Approximate values from a learned model for known or invented materials (not first-principles results):

lanthanum in silver at 650 K by ML-DFT (r2SCAN) -> GB segregation free energy -0.92 eV
(101̄4) Sc₃LaC₃ surface in R3c by ML-DFT (r2SCAN) -> γ_surf 1.36 J/m^2
Ca2PbPd3O9 in P-1 by ML-DFT (r2SCAN) -> lattice contribution to the thermal conductivity at 300 K (directional average, single isotope per element, r2SCAN + BTE) 4.8 W m-1 K-1
crystalline vanadium nitride on an a-ZrO₂ substrate, interfacial oxygen 2 nm⁻² by ML-DFT (r2SCAN) (remark: a learned potential made the glass) -> unrelaxed W_sep 3.14 J/m^2
dihafnium silicide on gallium nitride (0001) by ML-r²SCAN with HSE06 band edges (remark: this method failed a lab check) -> electron barrier height 0.49 eV
(111) RuAs₂ surface in Pmmm, from the bulk band edges by ML-hybrid DFT (HSE06) -> ionisation energy 5.12 eV
InMgScTe₄ in I4̄ by ML-r²SCAN+rVV10 -> incompressibility 24.2 GPa
stack with a mixed oxide of boron (75%) and germanium (25%) between amorphous SiO₂ and amorphous HfO₂ by ML-DFT (r2SCAN) (remark: a learned potential made the glass; this method failed a lab check; the HfO2 is largely crystalline) -> ΔVt -0.150 V
(010) CoKO₂ surface in Cmc2₁ by ML-DFT (r2SCAN) -> E_ad of O using r²SCAN 2.54 eV
(001) BiAuNa₂ surface in Cmcm by ML-DFT (r2SCAN) -> H₂O adsorption energy (r2SCAN) -0.54 eV
tetragonal zirconium trialuminide (101)/tetragonal tungsten trioxide (001) interface by ML-r²SCAN+rVV10 with HSE06 band edges (remark: this method failed a lab check) -> electron barrier height -0.92 eV
P4/mmm FePt(001) on P-6c2 BaTiSi3O9(0001) by ML-r²SCAN+rVV10 with HSE06 band edges (remark: this method failed a lab check) -> electron barrier height 1.45 eV